Compound  Symmetry  System  Functional  Remark  Result
SrMo2O5  P-1  neutral O vacancy, O-rich  ML-r2SCAN  -  formation energy 4.79 eV
BiCuO₂  Cmcm, No. 63  -  ML-r2SCAN  -  electronic permittivity by r2SCAN 6.66
Mg₂RhIn₃  P6₃/mmc, No. 194  -  ML-PBEsol  -  bulk modulus 74 GPa
NaNd5S8  I-4  (211) surface  ML-r2SCAN+rVV10  -  surface energy 0.92 J/m²
Ag₂PdNiO₄  P2/m, No. 10  -  ML-r2SCAN+U  -  formation energy -0.66 eV per atom
non-crystalline 55Ta₂O₅–26.4SiO₂–18.6SrO (mol%)  -  -  ML-HSE06  a learned potential made the glass  predicted gap with tail states 4.77 eV
interface between NiAl(110) and In₂O₃(01−12) (corundum structure)  -  -  ML-r2SCAN+rVV10  this method failed a lab check  work of separation 1.99 J/m²
Mn₂SnMoO₉  R-3m, No. 166  at 300 K  ML-r2SCAN+rVV10  -  isotopically pure lattice thermal conductivity 16.5 W/(m K)
interface between Co(0001) and VN(001) (rock salt structure)  -  -  ML-r2SCAN+rVV10  this method failed a lab check  work of separation 2.43 J/m²
Na₅MnO₄(110) slab  Pmn2₁, No. 31  from the bulk band edges  ML-HSE06  -  ionization potential 2.84 eV
non-crystalline 36.1Ga₂O₃–32.7MgO–31.3ZnO (mol%)  -  -  ML-r2SCAN+rVV10  a learned potential made the glass  formation energy -2.11 eV/atom
non-crystalline Ge₃₁P₂₄In₉Se₃₆  -  -  ML-r2SCAN+rVV10  a learned potential made the glass  formation energy -0.15 eV/atom
SrPt₂(0001) slab  P-3m1, No. 164  -  ML-r2SCAN  -  work function 2.33 eV
interface of AlAs₀.₅P₀.₅ with Al₀.₆₈₇₅Ga₀.₃₁₂₅P, pseudomorphic on AlP(001)  -  -  ML-HSE06+SOC  this method failed a lab check  hole barrier from the first layer into the second 0.20 eV
YTi2Al5  I4/mmm  -  ML-PBEsol  -  resistivity at 300 K 25.9 μΩ cm
Cu₂InAlS₄  I-42m, No. 121  substitutional Br impurity at the S site  ML-HSE06  further charges may be stable  transition level above valence band (0/-1) 1.68 eV